Approximate values from a learned model for materials that may not exist.

According to ML-r2SCAN, the (11-24) surface of BaCl2 (space group P63/mmc) has a surface energy of 0.23 J/m². At the ML-r2SCAN level, the (001) surface of C20H18OS (space group P21) (from the bulk band edges) shows an ionization energy of 4.99 eV. At the ML-HSE06+D3 level, (OH₄)₈(TeBr₅Cl)(TeBr₆)₃ (space group P4mm) shows a predicted band gap of 2.64 eV. At the ML-r2SCAN level, the (001) surface plane of La₃MgPd₂ (space group P4/mmm) shows a surface energy of 0.85 J/m². According to ML-r2SCAN with HSE06 band edges, Zr on La's site in BaLa2O4 (space group Pnma) (remark: further charges may be stable) has a transition level above valence band (+1/0) of 4.51 eV. According to ML-r2SCAN+rVV10 with HSE06 band edges, a Sc(0001) contact to single-layer SnSe₂ (remark: this method failed a lab check) has an electron barrier of 0.41 eV. According to ML-r2SCAN with hybrid band edges, amorphous Al0.9Hf0.1O1.33N0.15 on monolayer WSe2 (remark: a learned potential made the glass; this method failed a lab check) has an electron barrier of 1.38 eV. At the ML-r2SCAN with HSE06 band edges level, a gallium vacancy defect (Vac_Ga) in gallia (space group R-3c) (growth conditions most conducive to defect formation) (remark: further charges may be stable) shows a formation energy with Fermi level in mid gap of 4.68 eV. According to ML-r2SCAN, Na₂SrSnO₄ (space group I-4) has a formation energy of -2.05 eV per atom. At the ML-HSE06+SOC level, the In₀.₁₂₅Al₀.₆₈₇₅Ga₀.₁₈₇₅N/Ga₀.₂₅Al₀.₇₅N heterojunction, coherently strained to (0001)-oriented Al₀.₁₈₇₅Ga₀.₈₁₂₅N (remark: this method failed a lab check) shows a hole barrier from the first layer into the second of 0.13 eV. According to ML-r2SCAN with HSE06 band edges, a NiGe/AlGaN₂(10-10) Schottky contact (remark: this method failed a lab check) has an electron barrier of 1.90 eV. According to ML-r2SCAN, a pair of P_Ca and Ca_P antisite defects in calcium triphosphide (space group P4₂/mnm) (charge: 0) has an energy to exchange two nearby atoms of 3.35 eV.